{"formula": "C9H12ClN3S3Zn", "sg": "P-1", "xc": "ML-r2SCAN+rVV10", "electron effective mass [m_e]": 5.6}
{"formula": "RbKIn2H8", "sg": "R-3", "xc": "ML-r2SCAN", "electron effective mass [m_e]": 0.62}
{"formula": "Ba4Nd7Zn2Ga7O27", "sg": "P-4m2", "xc": "ML-r2SCAN", "electron effective mass [m_e]": 0.46}
{"formula": "Nb2SiSe4", "sg": "Cm", "xc": "ML-r2SCAN+rVV10", "electron effective mass [m_e]": 0.64}
{"formula": "C16H16N4OS", "sg": "P-1", "xc": "ML-r2SCAN+rVV10", "electron effective mass [m_e]": 6.5}
{"formula": "KCeF5", "sg": "Immm", "xc": "ML-r2SCAN", "electron effective mass [m_e]": 48}
{"formula": "Ag3Zn2Cl2F5", "sg": "I4/mmm", "xc": "ML-r2SCAN+rVV10", "electron effective mass [m_e]": 0.40}
{"formula": "CsSO4F", "sg": "P-1", "xc": "ML-r2SCAN", "electron effective mass [m_e]": 20.5}
{"formula": "Cs2HgCl4", "sg": "I4/mmm", "xc": "ML-r2SCAN+rVV10", "electron effective mass [m_e]": 0.47}
{"formula": "C6H8N2O4S", "sg": "P2_1/m", "xc": "ML-r2SCAN+rVV10", "electron effective mass [m_e]": 4.8}
{"formula": "Zr7ReO16", "sg": "P2_1/m", "xc": "ML-r2SCAN", "electron effective mass [m_e]": 5.2}
{"formula": "CdIn16Te4P14O42", "sg": "C2", "xc": "ML-r2SCAN+rVV10", "electron effective mass [m_e]": 1.22}
{"formula": "SrLa2O4", "sg": "Pnma", "xc": "ML-r2SCAN", "electron effective mass [m_e]": 0.99}
{"formula": "MnVF7", "sg": "C2/m", "xc": "ML-r2SCAN+U", "electron effective mass [m_e]": 10.3}
{"formula": "C12H10N2O4Ge", "sg": "P2_1/c", "xc": "ML-r2SCAN+rVV10", "electron effective mass [m_e]": 5.9}
{"formula": "Sr2CaTiF10", "sg": "P1", "xc": "ML-r2SCAN", "electron effective mass [m_e]": 30}